Machine-learning estimates, not calculations

When P6/mmm YSi2(11-20) on Pm-3m YPt3(100) is calculated with ML-r2SCAN+rVV10, the work of separation W_sep is 3.91 J m-2.
We ran ML-r2SCAN+rVV10 on Pb(001) on ScN(001) (rock salt structure) (remark: this method failed its lab check) and found that its work of separation W_sep is 0.57 J m-2.
We ran ML-r2SCAN+rVV10 on the cubic Al(111)/monoclinic ZnWO4(010) interface (remark: this method failed a lab check: work of separation) and found that its work of separation W_sep is 0.92 J m-2.
We ran ML-r2SCAN+rVV10 on the trigonal V6C5(0001)/cubic NiSi2(111) interface and found that its work of separation W_sep is 3.3 J m-2.
When the cubic Pd(110)/orthorhombic Fe3Al2Si4(021) interface is calculated with ML-r2SCAN+rVV10, the work of separation W_sep is 4.43 J m-2.
When the trigonal Mg3Sb2(01-11)/TiO2(101) (P42/mnm) interface is calculated with ML-r2SCAN+rVV10, the work of separation W_sep is 0.46 J m-2.
We ran ML-r2SCAN+rVV10 on the Pt(001)/Ti-terminated Ti2SC(0001) interface (remark: this method has passed no lab check, and failed one on pairs that react) and found that its work of separation W_sep is 6.54 J m-2.
When the orthorhombic Ti3B4(001)/cubic TiRu(111) interface is calculated with ML-r2SCAN+rVV10, the work of separation W_sep is 4.09 J m-2.
We ran ML-r2SCAN+rVV10 on the orthorhombic Cr3C2(001)/hexagonal LaSeF(10-12) interface (remark: this method failed a lab check: work of separation) and found that its work of separation W_sep is 1.9 J m-2.
We ran ML-r2SCAN+rVV10 on I4/m Hf5Te4(100) on I4/mmm MoSi2(101) and found that its work of separation W_sep is 1.44 J m-2.
We ran ML-r2SCAN+rVV10 on the tetragonal Hf3Si2(100)/hexagonal Be(0001) interface and found that its work of separation W_sep is 2.93 J m-2.
When the tetragonal BaNb4O6(001)/orthorhombic Ag2SO4(001) interface is calculated with ML-r2SCAN+rVV10 (remark: this method failed a lab check: work of separation), the work of separation W_sep is 1.17 J m-2.
When P6/mmm TaB2(0001) on R-3c LaAlO3(11-20) is calculated with ML-r2SCAN+rVV10 (remark: this method failed a lab check: work of separation), the work of separation W_sep is 1.91 J m-2.
When the cubic HfC(100)/cubic ZrRh3(111) interface is calculated with ML-r2SCAN+rVV10, the work of separation W_sep is 3.21 J m-2.
When the cubic YSb(100)/tetragonal Ba2ZrS4(001) interface is calculated with ML-r2SCAN+rVV10 (remark: this method failed a lab check: work of separation), the work of separation W_sep is 0.61 J m-2.
When the orthorhombic SrSn(111)/tetragonal Ti2N(111) interface is calculated with ML-r2SCAN+rVV10, the work of separation W_sep is 2.15 J m-2.
When the Pd(001)/B-terminated ReB2(0001) interface is calculated with ML-r2SCAN+rVV10 (remark: this method has passed no lab check, and failed one on pairs that react), the work of separation W_sep is 3.44 J m-2.
When the cubic SrMg(110)/cubic Na2Se(110) interface is calculated with ML-r2SCAN+rVV10 (remark: this method failed a lab check: work of separation), the work of separation W_sep is 0.59 J m-2.
When the orthorhombic BeAl2O4(010)/tetragonal TeO2(101) interface is calculated with ML-r2SCAN+rVV10, the work of separation W_sep is 1.14 J m-2.
When the trigonal Sc2C(0001)/hexagonal V2AlC(10-10) interface is calculated with ML-r2SCAN+rVV10, the work of separation W_sep is 2.22 J m-2.
When C2/m Sr2Ru3O10(10-1) on Fm-3m BaO(100) is calculated with ML-r2SCAN+rVV10 (remark: this method failed a lab check: work of separation), the work of separation W_sep is 0.94 J m-2.
When the hexagonal Sr(0001)/cubic LiI(111) interface is calculated with ML-r2SCAN+rVV10 (remark: this method failed a lab check: work of separation), the work of separation W_sep is 0.47 J m-2.
We ran ML-r2SCAN+rVV10 on the monoclinic Pd7Se2(001)/orthorhombic Cu2GeTe3(010) interface and found that its work of separation W_sep is 1.23 J m-2.
We ran ML-r2SCAN+rVV10 on the cubic YAg(100)/orthorhombic PdGe(011) interface and found that its work of separation W_sep is 3.1 J m-2.